Rough figures, taken from calculations and perturbed at random.

Using approximate HSE06, we find that the transition level above valence band (+1/0) for As on N's site next to In on Ga's site in wurtzite GaN (P63mc) is about -0.25 eV.
[approximate HSE06] The migration barrier (in all three dimensions) for N migration by the interstitial mechanism in Al2O3 (R-3c, corundum, charge -3) is about 2.65 eV.
Question: For the VSe<sub>2</sub>/1L-GaSe junction, what is the unrelaxed work of separation in approximate r2SCAN+rVV10? Answer: 0.11 J/m².
With approximate r2SCAN with hybrid band edges, the hole barrier for amorphous Hf0.7Sm0.3O1.85 on GaN (remark: a learned potential made the glass; 4f levels left out) is 1.5 eV.
Based on approximate r2SCAN+rVV10 with HSE06 band edges, the electron barrier for tetragonal BaS<sub>3</sub>(101) covered by orthorhombic ZrSi(001) (remark: this method failed a lab check: a barrier's change between two metals on one substrate) is estimated at about 0.85 eV.
The approximate r2SCAN partition energy (inside Al0.5Ga0.5As less inside GaAs) for C substituting for As at the Al<sub>0.5</sub>Ga<sub>0.5</sub>As/GaAs(001) heterointerface (1.56×10¹⁴/cm²) is -0.1 eV.
Estimated valence offset (film less substrate) for the rhombohedral InSe(0001)/orthorhombic CrSBr(001) heterointerface (approximate r2SCAN+rVV10 with HSE06 band edges): about 1.1 eV.
Here the hole barrier from the lower sheet into the upper for Mo0.5W0.5S2 on ZrSeS (remark: this method failed a lab check: barrier for holes) is given by approximate r2SCAN+rVV10 with HSE06 band edges as about -0.50 eV.
Using approximate HSE06, we find that the binding energy (positive if they attract) (between neutral defects) for N on O's site next to interstitial Zn in wurtzite ZnO (P63mc) is 2.8 eV.
